Neural-network predictions for known or invented materials (not calculations):

Q: What does ML-r2SCAN, quasi-harmonic to first order give for cubic Pt₂WFe (Fm3̄m)?
A: The mean linear thermal expansion coefficient at 300 K from r2SCAN is 9 ppm/K.

Q: What does ML-r2SCAN+rVV10, quasi-harmonic to first order give for rhombohedral CaMgSe₂ (R3m)?
A: The mean linear thermal expansion coefficient at 300 K from r2SCAN is 14 ppm/K.

Q: What does ML-r²SCAN give for cubic Ho₆ErS₈ (Fm3̄m)?
A: The average linear thermal expansion coefficient at 300 K is 10 ppm/K.

Q: What does ML-r2SCAN+U give for cubic Sr₃NiO₄ (Fm3̄m)?
A: The average linear thermal expansion coefficient at 300 K is 14 ppm/K.

Task: estimate the ML-r²SCAN result for triclinic HfZrO₄ (P1̄).
Answer: average linear thermal expansion coefficient at 300 K 6 ppm/K

Task: estimate the ML-r2SCAN+rVV10, quasi-harmonic to first order result for trigonal AgCuF₄ (P3).
Answer: mean linear thermal expansion coefficient at 300 K from r2SCAN 18 ppm/K

Task: estimate the ML-r2SCAN, quasi-harmonic to first order result for tetragonal NdScO₃ (P4̄2m).
Answer: mean linear thermal expansion coefficient at 300 K from r2SCAN 8 ppm/K

Task: estimate the ML-r2SCAN, quasi-harmonic to first order result for tetragonal Ti₂NbGa₂ (P4/mbm).
Answer: mean linear thermal expansion coefficient at 300 K from r2SCAN 8 ppm/K

Q: What does ML-r²SCAN give for BiZnO3 (R3)?
A: The average linear thermal expansion coefficient at 300 K is 10 ppm/K.

Q: What does ML-r²SCAN give for rhombohedral Sc₂Mg₂N (R3̄m)?
A: The average linear thermal expansion coefficient at 300 K is 12 ppm/K.

Task: estimate the ML-r²SCAN result for trigonal Ta₁₂C₇ (P31m).
Answer: average linear thermal expansion coefficient at 300 K 5 ppm/K

Q: What does ML-r2SCAN, quasi-harmonic to first order give for BeGaAlSiN4 (I-4)?
A: The mean linear thermal expansion coefficient at 300 K from r2SCAN is 4 ppm/K.

Q: What does ML-r²SCAN give for AcFeGe3 (I4mm)?
A: The average linear thermal expansion coefficient at 300 K is 14 ppm/K.

Task: estimate the ML-r²SCAN result for monoclinic Ba(BF₄)₂ (C2/m).
Answer: average linear thermal expansion coefficient at 300 K 24 ppm/K

Task: estimate the ML-r2SCAN, quasi-harmonic to first order result for cubic Sc₆BiSb (Pm3̄).
Answer: mean linear thermal expansion coefficient at 300 K from r2SCAN 13 ppm/K

Q: What does ML-r2SCAN, quasi-harmonic to first order give for orthorhombic BaYCuO₃ (Cmcm)?
A: The mean linear thermal expansion coefficient at 300 K from r2SCAN is 8 ppm/K.

Q: What does ML-r²SCAN give for hexagonal KC₇Bi₃ (P6/m)?
A: The average linear thermal expansion coefficient at 300 K is 13 ppm/K.

Task: estimate the ML-r2SCAN, quasi-harmonic to first order result for hexagonal YIr₆B₄ (P6/mmm).
Answer: mean linear thermal expansion coefficient at 300 K from r2SCAN 6 ppm/K

Task: estimate the ML-r2SCAN+rVV10 result for tetragonal Sr₄InSiBiP₂ (I4̄m2).
Answer: average linear thermal expansion coefficient at 300 K 14 ppm/K

Task: estimate the ML-r2SCAN, quasi-harmonic to first order result for orthorhombic Na₆BeO₄ (Pmmn).
Answer: mean linear thermal expansion coefficient at 300 K from r2SCAN 21 ppm/K

Q: What does ML-r²SCAN give for monoclinic Cd₃TeO₆ (P2₁/c)?
A: The average linear thermal expansion coefficient at 300 K is 9 ppm/K.

Task: estimate the ML-r²SCAN result for CrCoP2 (P63/mmc).
Answer: average linear thermal expansion coefficient at 300 K 9 ppm/K

Task: estimate the ML-r2SCAN, quasi-harmonic to first order result for trigonal BaMg₂O₃ (P3̄m1).
Answer: mean linear thermal expansion coefficient at 300 K from r2SCAN 15 ppm/K

Q: What does ML-r2SCAN, quasi-harmonic to first order give for orthorhombic Sr₇ZnGe₂₄S₆O₄₂ (Immm)?
A: The mean linear thermal expansion coefficient at 300 K from r2SCAN is 8 ppm/K.

Task: estimate the ML-r2SCAN, quasi-harmonic to first order result for monoclinic TiV₅C₄ (C2/m).
Answer: mean linear thermal expansion coefficient at 300 K from r2SCAN 5 ppm/K

Task: estimate the ML-r2SCAN, quasi-harmonic to first order result for BaScO3 (Pm-3m).
Answer: mean linear thermal expansion coefficient at 300 K from r2SCAN 12 ppm/K

Task: estimate the ML-r2SCAN+rVV10 result for Be4Si3B8CN16 (P-1).
Answer: average linear thermal expansion coefficient at 300 K 3 ppm/K

Q: What does ML-r2SCAN, quasi-harmonic to first order give for rhombohedral La₂MgVO₆ (R3̄)?
A: The mean linear thermal expansion coefficient at 300 K from r2SCAN is 11 ppm/K.

Task: estimate the ML-r²SCAN result for orthorhombic CuHf₂O₅ (Pnma).
Answer: average linear thermal expansion coefficient at 300 K 6 ppm/K

Q: What does ML-r2SCAN, quasi-harmonic to first order give for Sr3GeO5 (P21)?
A: The mean linear thermal expansion coefficient at 300 K from r2SCAN is 12 ppm/K.

Task: estimate the ML-r²SCAN result for ReTc2Rh4 (Pmmm).
Answer: average linear thermal expansion coefficient at 300 K 7 ppm/K

Task: estimate the ML-r2SCAN, quasi-harmonic to first order result for Cu2SiTe2S (Cmc21).
Answer: mean linear thermal expansion coefficient at 300 K from r2SCAN 11 ppm/K